Estimated by a model fitted to DFT

Crystal	Symmetry	Case	Functional	Result
α-Al2O3	-	W on the Al sublattice next to a single Mo atom replacing Al	ML-estimated HSE06	binding energy (positive if they attract) (Mo_Al(+3) + W_Al(+3) → Mo_Al–W_Al(+6)) -3.11 eV
monoclinic HfO2	-	Ti on Hf's site next to interstitial Hf	surrogate HSE06	binding energy of the +1 complex 1.62 eV
bixbyite In2O3	-	complex of Se in place of one O atom and a Si_In substitution	estimated HSE06	binding energy, neutral complex from neutral partners 0.65 eV
4H-SiC	P63mc	1NN complex of an interstitial F atom with Ni at an interstitial site	surrogate HSE06	binding energy of the +2 complex 0.39 eV
wurtzite AlN	-	Br on the N sublattice adjacent to a single Mn interstitial	ML-estimated HSE06	E_B (neutral) 0.51 eV
germanium	-	F on Ge's site next to P on Ge's site	estimated HSE06	binding energy when E_F lies at the conduction band's bottom 1.36 eV
2H-WS2	P63/mmc	substitutional Hf on the W site directly beside Li on the W sublattice	ML-estimated HSE06	binding energy of the complex formed via Hf_W(0) + Li_W(0) → Hf_W–Li_W(0) 0.94 eV
wurtzite GaN	-	Ba_Ga-Li_Ga pair	ML-estimated HSE06	binding energy (positive if they attract) (Ba_Ga(-1) + Li_Ga(-2) → Ba_Ga–Li_Ga(-3)) -0.51 eV
α-quartz SiO2	-	Lu on Si's site next to Re on Si's site	ML-predicted HSE06	stabilization energy of the pair in Lu_Si(0) + Re_Si(+2) → Lu_Si–Re_Si(+2) 1.84 eV
β-Si3N4	-	first-neighbour pair formed by substitutional Na on the Si site and the Ge_Si substitutional defect	ML-HSE06	binding energy (positive if they attract) (Ge_Si(0) + Na_Si(-2) → Ge_Si–Na_Si(-2)) 0.07 eV
zinc-blende GaAs	-	Y on Ga's site next to a vacancy of As	ML-estimated HSE06	binding energy (positive if they attract) (between neutral defects) 0.95 eV
β-Ga2O3	-	C_O-Mo_Ga complex	surrogate HSE06	binding energy when E_F lies at mid-gap -0.17 eV
cubic Y2O3	Ia-3	substitutional Nb on the Y site with La substituting for Y as its nearest neighbour	ML-estimated HSE06	complex binding energy for total charge 0 0.18 eV
Si	-	complex formed by vanadium at an interstitial site and a substitutional In dopant	estimated HSE06 hybrid DFT	binding energy (positive if they attract) (In_Si(-1) + vanadium_i(+1) → In_Si–vanadium_i(0)) 0.7 eV
monoclinic ZrO2	P21/c	Nb on Zr's site next to interstitial N	surrogate HSE06	pair binding energy for a Fermi level at mid-gap 0.56 eV
hexagonal GeO2	-	Mo_Ge-Ti_Ge complex	surrogate HSE06	pair binding energy (Mo_Ge(+1) + Ti_Ge(0) → Mo_Ge–Ti_Ge(+1)) 0.2 eV
fluorite CeO2	-	nearest-neighbour configuration of one Cl atom in place of a host O atom and the V_O defect	estimated HSE06	binding energy of the +1 complex 0.3 eV
zinc-blende GaP	-	P on Ga's site next to Sc on Ga's site	estimated HSE06	binding energy (attraction positive) for P_Ga(+1) + Sc_Ga(0) → P_Ga–Sc_Ga(+1) 0.14 eV
BN	F-43m	Re_B-F_i pair	surrogate HSE06	complex binding energy, Re_B(+2) + F_i(-1) → Re_B–F_i(+1) 2.54 eV
SiGe, ordered as zinc blende (the real alloy is random)	-	nearest-neighbour pair of the As_Si substitutional defect and a single N atom replacing Si	surrogate HSE06	pair binding energy for a Fermi level at the conduction band's bottom 0.55 eV